Values estimated by a neural network.

[ML-r2SCAN+rVV10] Mn (#166), dilute-limit Sc incorporation: solution energy relative to the elemental solute = -0.01 eV
[ML-HSE06 + spin-orbit coupling] Zn0.3125Mg0.6875S0.875Se0.125/Hg0.4375Zn0.5625S on Zn0.3125Mg0.6875Se(001) (remark: this method failed a lab check): VBO (Zn₀.₃₁₂₅Mg₀.₆₈₇₅S₀.₈₇₅Se₀.₁₂₅ − Hg₀.₄₃₇₅Zn₀.₅₆₂₅S) = -0.72 eV
[ML-r2SCAN with HSE06 band edges] TiSi2 on SiGe(110) (remark: this method failed a lab check): n-SBH = 0.64 eV
[ML-DFT-r2SCAN] B in Au at 800 K: grain boundary segregation free energy = -0.22 eV
[ML-DFT-HSE06] PrMg3MnH10 (P-42m) (remark: 4f levels left out): predicted bandgap energy = 2.59 eV
[ML-r2SCAN+rVV10] zirconium platinum antimonide ZrPtSb (#216): shear modulus = 31.4 GPa
[an ML model of a dielectric-dependent hybrid + spin-orbit coupling] SrSnO3/PbZr0.75Ti0.25O3 on CaZrO3(001) (remark: this method failed a lab check): CBO (PbZr₀.₇₅Ti₀.₂₅O₃ − SrSnO₃) = 0.29 eV
[ML-r2SCAN+rVV10 with HSE06 band edges] LaTaO₄(001) with a MoSi₂(001) overlayer (remark: this method failed a lab check): n-SBH = 1.11 eV
[ML-r2SCAN+rVV10 with HSE06 band edges] MgTiO₃(0001)/ZnTe(111)B: VBO (MgTiO₃ − ZnTe) = -2.98 eV
[ML-r2SCAN+rVV10] cesium lutetium telluride CsLu₃Te₅ (#62): CBM effective mass = 0.55 m0
[ML-r2SCAN+rVV10 with HSE06 band edges] CaSO₄(001) with a PdCu₃(100) overlayer (remark: this method failed a lab check): n-SBH = 3.87 eV
[ML-DFT-r2SCAN] KNaGaRhF₈ (#35), at a temperature of 300 K: κ_lat without phonon-isotope scattering = 1.15 W/(m·K)
[ML-r2SCAN+rVV10] InGaP₂(100) [zincblende (110)] on top of hexagonal Th(101̄0) (remark: this method failed a lab check): ideal work of separation (W_sep) = 2.44 J/m²
[ML-DFT-r2SCAN] ScCo2RhP (P4/mmm): bulk elastic modulus = 177 GPa
[ML-DFT-HSE06] strontium zinc arsenide Sr₂Zn₂As₃ (#12), Sn_As (remark: further charges may be stable): (0/-) level relative to the valence band maximum = 0.29 eV
[ML-DFT-r2SCAN] ZrTaNb₁₄ intermetallic (#65): plasma frequency = 6.61 eV